Estimates, from a fitted model

Columns: ML-estimated elastic constant C33 [gigapascals]; ML-estimated shear modulus [GPa]; ML-estimated average atomic volume [Å³]
ScCuN2 is 340, 83, 10.9
IrCoAl (P-62m, hexagonal) is 350, 85, 12.9
CsPrSe2 is 65, 20.6, 35
Ga3HgLi15Se13 is 64, 18.1, 20
V0.15W0.85C1.007 (P-6m2, hexagonal) is 924, 267, 10.2
Sr2PdO4 is 221, 57, 14.0